Machine-learning estimates, not calculations

Q: What does ML-estimated r2SCAN give for Ta on the C site paired with a C vacancy in the +2 charge state in 4H-SiC?
A: The migration barrier is 5.34 eV.